{"formula": "TiGaFe₂F₁₂", "sg": "P-1", "xc": "ML-r2SCAN+U", "remark": "without LO-TO splitting", "highest-frequency Γ mode without LO–TO splitting [cm⁻¹]": 660}
{"formula": "Sn₂Bi₂Se₅", "sg": "P-3m1", "xc": "ML-r2SCAN+rVV10", "remark": "without LO-TO splitting", "highest-frequency Γ mode without LO–TO splitting [cm⁻¹]": 176}
{"formula": "Nb3AuN", "sg": "Cmm2", "xc": "ML-r2SCAN", "remark": "without LO-TO splitting", "highest-frequency Γ mode without LO–TO splitting [cm⁻¹]": 603}
{"formula": "AgAu₂GaSe₄", "sg": "R3m", "xc": "ML-r2SCAN", "remark": "without LO-TO splitting", "highest-frequency Γ mode without LO–TO splitting [cm⁻¹]": 257}
{"formula": "CuTe", "sg": "Pmmn", "xc": "ML-r2SCAN+rVV10", "remark": "without LO-TO splitting", "highest-frequency Γ mode without LO–TO splitting [cm⁻¹]": 207}
{"formula": "LuInAl₂O₆", "sg": "P2₁/m", "xc": "ML-HSE06", "remark": "without LO-TO splitting", "highest-frequency Γ mode without LO–TO splitting [cm⁻¹]": 760}
{"formula": "CsTl4InLa4Si5O20", "sg": "P-4", "xc": "ML-HSE06", "remark": "without LO-TO splitting", "highest-frequency Γ mode without LO–TO splitting [cm⁻¹]": 1023}
{"formula": "Co₆TiO₈", "sg": "Fm-3m", "xc": "ML-r2SCAN+U", "remark": "without LO-TO splitting", "highest-frequency Γ mode without LO–TO splitting [cm⁻¹]": 627}
{"formula": "ScCrAg₂Pt₂Rh₂O₁₀", "sg": "P-1", "xc": "ML-r2SCAN", "remark": "without LO-TO splitting", "highest-frequency Γ mode without LO–TO splitting [cm⁻¹]": 658}
{"formula": "ZnGaAlAs₂S", "sg": "P3m1", "xc": "ML-r2SCAN+rVV10", "remark": "without LO-TO splitting", "highest-frequency Γ mode without LO–TO splitting [cm⁻¹]": 414}
{"formula": "PdBr₄", "sg": "I4₁/amd", "xc": "ML-r2SCAN+rVV10", "remark": "without LO-TO splitting", "highest-frequency Γ mode without LO–TO splitting [cm⁻¹]": 273}
{"formula": "Y₃MnGaS₇", "sg": "P6₃", "xc": "ML-r2SCAN", "remark": "without LO-TO splitting", "highest-frequency Γ mode without LO–TO splitting [cm⁻¹]": 395}
{"formula": "FeSbO₄", "sg": "P2₁/c", "xc": "ML-r2SCAN+rVV10", "remark": "without LO-TO splitting", "highest-frequency Γ mode without LO–TO splitting [cm⁻¹]": 782}
{"formula": "Na₂Gd₆TcWO₁₆", "sg": "P-1", "xc": "ML-HSE06", "remark": "without LO-TO splitting", "highest-frequency Γ mode without LO–TO splitting [cm⁻¹]": 822}
{"formula": "C₁₀H₈CoN₆O₄Cr₂", "sg": "P-1", "xc": "ML-r2SCAN+rVV10", "remark": "without LO-TO splitting", "highest-frequency Γ mode without LO–TO splitting [cm⁻¹]": 3361}
{"formula": "Zr₅Sn₃", "sg": "P6₃/mcm", "xc": "ML-r2SCAN", "remark": "without LO-TO splitting", "highest-frequency Γ mode without LO–TO splitting [cm⁻¹]": 257}